Machine-learning estimates, not calculations

alpha-Al2O3, nearest-neighbor pair of interstitial fluorine and lanthanum on the aluminum site; ML-predicted HSE06; binding energy associated with La_Al(0) + F_i(0) → La_Al–F_i(0): 0.81 eV
α-quartz SiO2, O at an interstitial site and K at an interstitial site on neighbouring sites; surrogate HSE06; binding energy (positive if they attract) (between neutral defects): 5.04 eV
cubic In2O3, Fe_In-Ga_In pair; ML-estimated HSE06; binding energy at E_F = the host's own trapped hole's level: 0.01 eV
C-type Y2O3, Cd_Y-Cu_i pair; ML-estimated HSE06; stabilization energy of the pair in Cd_Y(-1) + Cu_i(-1) → Cd_Y–Cu_i(-2): 0.5 eV
3C-SiC, P_Si-S_Si complex; ML-estimated HSE06; binding energy (positive if they attract) (P_Si(+1) + S_Si(+2) → P_Si–S_Si(+3)): -1.02 eV
bulk 2H-MoS2, F substituting for S paired with a Re atom occupying a Mo site; estimated HSE06; complex binding energy, F_S(0) + Re_Mo(0) → F_S–Re_Mo(0): 0.39 eV
polar orthorhombic HfO2, W replacing a Hf atom paired with Zr at a Hf site; surrogate HSE06; binding energy of the -1 complex: 0.02 eV
InGaZnO4 [P2/m], S at a site normally held by O in the first coordination shell of F on the O sublattice, an ordered alloy; ML-HSE06; neutral complex dissociation energy: 0.17 eV
HfZrO4 [Pc], Mg on Hf's site next to S on O's site, an ordered alloy; estimated HSE06; fixed-charge binding energy (q = -2): 0.57 eV
zinc-blende GaAs [F-43m], interstitial C atom with the B_Ga substitutional defect as its nearest neighbour; ML-estimated HSE06; energy gain upon B_Ga(0) + C_i(-1) → B_Ga–C_i(-1): 0.81 eV
β-Si3N4, Cd_Si substitutional defect adjacent to a single Mg atom replacing Si; ML-HSE06; binding energy when E_F lies at the conduction band's bottom: -2.12 eV
wurtzite ZnO [P63mc], Si on O's site next to interstitial vanadium (V, which isn't a vacancy); estimated HSE06; complex binding energy (energy cost of separating the pair) for Si_O^{×} + vanadium_i^{•••} ⇌ (Si_O-vanadium_i)^{•••}: 1.04 eV
diamond-cubic Ge [Fd-3m], Cr at an interstitial site as a nearest neighbour of substitutional Te on the Ge site; estimated HSE06; association energy for Te_Ge(+2) + Cr_i(0) + e⁻ → Te_Ge–Cr_i(+1): 0.49 eV
wurtzite AlN [P63mc], Fe on Al's site next to O on N's site; ML-estimated HSE06; complex binding energy with E_F at mid-gap: 0.6 eV
litharge-type SnO, F on O's site next to interstitial Cu; ML-estimated HSE06; binding energy in the neutral charge state: -0.19 eV
wurtzite GaN, first-neighbour pair formed by substitutional Ti on the Ga site and Cr at an interstitial site; ML-estimated HSE06; binding energy (positive if they attract) (Ti_Ga(+1) + Cr_i(+1) → Ti_Ga–Cr_i(+2)): -0.15 eV
zinc-blende ZnS [F-43m], Co_i-H_i pair; surrogate HSE06; binding energy (positive if they attract) (Fermi level at mid-gap): 0.06 eV
monoclinic ZrO2, first-neighbour pair formed by one Cu atom in an interstitial position and the N_O substitutional defect; ML-HSE06; complex binding energy for total charge 0: 0.72 eV
zinc-blende GaP, nearest-neighbor pair of a potassium interstitial and fluorine in place of one phosphorus atom; ML-estimated HSE06; complex binding energy, F_P(0) + K_i(+1) → F_P–K_i(+1): 0.65 eV
zinc-blende CdTe [F-43m], 1NN complex of a single Cl atom replacing Te with the Hf-on-Cd substitution; ML-estimated HSE06; binding energy (positive if they attract) (Cl_Te(+1) + Hf_Cd(0) → Cl_Te–Hf_Cd(+1)): 0.44 eV
Si-I, nearest-neighbour configuration of a single As atom replacing Si and a single Cu interstitial; estimated HSE06; complex binding energy for total charge 0: 0.43 eV
beta-Ga2O3 [C2/m], B on the Ga sublattice directly beside substitutional Hf on the Ga site; ML-HSE06; complex binding energy, B_Ga(0) + Hf_Ga(+1) → B_Ga–Hf_Ga(+1): 0.19 eV
hexagonal GeO2, complex of Cl in place of one O atom and a Be atom at an interstitial site; ML-predicted HSE06; binding energy (positive if they attract) (between neutral defects): 0.37 eV
tetragonal SrTiO3, Ca_Sr-Li_Ti complex; estimated HSE06; neutral-state association energy: 0.16 eV